Estimated by a model fitted to DFT

sapphire (Al2O3), Li-on-Al substitution next to one Si atom in place of a host Al atom
functional: estimated HSE06
energy lowering upon pairing, Li_Al(-2) + Si_Al(-1) → Li_Al–Si_Al(-3): -0.32 eV

bixbyite Y2O3, Lu replacing an Y atom paired with a Na atom occupying an Y site
functional: ML-predicted HSE06
binding energy (attraction positive) for Lu_Y(+1) + Na_Y(0) → Lu_Y–Na_Y(+1): 0.55 eV

wurtzite GaN, nearest-neighbour configuration of substitutional S on the N site and a vacant Ga site
functional: ML-HSE06
binding energy (positive if they attract) (S_N(+1) + v_Ga(0) → S_N–v_Ga(+1)): 1.83 eV

monoclinic HfO2 in P21/c, vacancy of O next to interstitial Fe
functional: surrogate HSE06
binding energy of the neutral pair: 1 eV